Estimated by a model fitted to DFT

1. A15 Cr3Si(111)/β-PbF2(111) junction: ML-estimated r²SCAN+rVV10 (remark: this method failed a lab check: work of separation) work of separation 1.65 J/m^2
2. orthorhombic LaRh(010)/tetragonal AlInAs2(001) [zincblende (100)] junction: ML-estimated r²SCAN+rVV10 (remark: this method failed a lab check: work of separation) work of separation 1.94 J/m^2
3. cubic HoTe(100)/cubic K2Se(110) junction: ML-estimated r²SCAN+rVV10 (remark: this method failed a lab check: work of separation) work of separation 0.42 J/m^2
4. cubic BaSnO3(110)/monoclinic BiSe2(100) junction: ML-estimated r²SCAN+rVV10 work of separation 1.4 J/m^2